Surrogate-model predictions

ML-predicted r²SCAN+rVV10 run on P63/mmc NbSe2(0001) on Pnma CaH2(001) (remark: this method failed a lab check: work of separation) finished: work per unit area to separate the interface into two free surfaces = 0.79 J/m^2
ML-predicted r²SCAN+rVV10 run on YbSi2(11-20) deposited on Ni3Sn4(100) finished: work per unit area to separate the interface into two free surfaces = 2.74 J/m^2
ML-predicted r²SCAN+rVV10 run on Pnma CaSnO3(001) on P42/mnm Bi2MgO6(110) finished: work per unit area to separate the interface into two free surfaces = 1.28 J/m^2
ML-predicted r²SCAN+rVV10 run on Fm-3m Rh(111) on P-6m2 ZrTe(10-10) finished: work per unit area to separate the interface into two free surfaces = 1.92 J/m^2
ML-predicted r²SCAN+rVV10 run on YbHg(100) deposited on WN(10-10) finished: work per unit area to separate the interface into two free surfaces = 2.54 J/m^2
ML-predicted r²SCAN+rVV10 run on P63mc InN(0001)B on P42/nmc ZrO2(101) finished: work per unit area to separate the interface into two free surfaces = 2.62 J/m^2
ML-predicted r²SCAN+rVV10 run on Pnma Ca3SiO(100) on Cmce P(010) finished: work per unit area to separate the interface into two free surfaces = 1.17 J/m^2
ML-predicted r²SCAN+rVV10 run on Pm-3m ScPd3(100) on Fm-3m CaF2(111) (remark: this method failed a lab check: work of separation) finished: work per unit area to separate the interface into two free surfaces = 0.75 J/m^2
ML-predicted r²SCAN+rVV10 run on P3221 SiO2(10-10) on Pmc21 InGaN2(010) [wurtzite (10-10)] finished: work per unit area to separate the interface into two free surfaces = 3.05 J/m^2
ML-predicted r²SCAN+rVV10 run on Li(111) deposited on MoP(10-11) finished: work per unit area to separate the interface into two free surfaces = 2.51 J/m^2
ML-predicted r²SCAN+rVV10 run on WSe2(0001) deposited on Rb2Se(111) finished: work per unit area to separate the interface into two free surfaces = 0.24 J/m^2
ML-predicted r²SCAN+rVV10 run on Ga(010) on Al-ended AlB2(0001) (aluminium diboride structure) (remark: this method has passed no lab check, and failed one on pairs that react) finished: reversible work per unit area to separate the interface into two free surfaces = 1.75 J/m^2